Estimates, from a fitted model

# ML-estimated thermal conductivity [W/(m K)]
ICl0.66Br0.34 is 0.65
CdSiN2 is 14.3
HfNiO is 10.8
KNa2Cl3O9 is 1.45
Er3Zn0.5Ge0.8Si0.2S7 (#173) is 1.08
CuIr2Te3.81S0.19 (#164) is 4.07
AlGeTe3 is 1.05
Ba0.23Sr0.77PtO3 is 3.42
Sc2NiSe4 is 2.05
Mn0.84Sn0.16 is 5.8
Na0.8Li0.2Ge3P3 is 2.98
TaPPd is 5.7
KGd6TlSeS9 is 1.10
Cs3Dy2Br6Cl3 is 0.497
Mo0.7Pd0.3 is 33.3
Cs4SnCl6 is 0.333
SnGe3B7 is 15.8
CsZn2I5 is 0.492
SnN2O3Cl8 is 0.94
In2Te2Se is 0.90
Gd2Ta6Ge5O25 is 2.31
KPb2Br5 is 0.394
Cs4ZnAlF9 is 0.75
AgSn0.2Y0.8S2 is 0.58
MgFe2Te4 is 2.17
NdSbS2O is 1.76
Sc0.99Yb0.01BO3 is 21.8
Si6S7Br10 is 1.53
CeSbSe2S is 0.61
V4ZnHg4H8O19 is 1.13
Al2GeO5 is 8.5
Sc0.59Yb1.41Si2O7 is 3.92